Properties predicted by machine learning (not first-principles results)

* tetragonal Rb2ErGaO4 (No. 82): ML-PBE0 (remark: without LO-TO splitting) highest Γ-point phonon frequency 737 cm-1
* PtS(101) on top of Li3P(0001): ML-r2SCAN+rVV10 with HSE06 band edges E_v(film) - E_v(substrate) -0.1 eV
* YMg3Sb5Se6S6 (Cm), Sb on Se's site: ML-r2SCAN+rVV10 with HSE06 band edges (remark: further charges may be stable) charge-state transition level (0/−) referenced to the VBM 0.6 eV
* orthorhombic NiZrPo3 (No. 62): ML-r2SCAN, without spin-orbit coupling, over all directions effective mass of electrons 0.8 m_e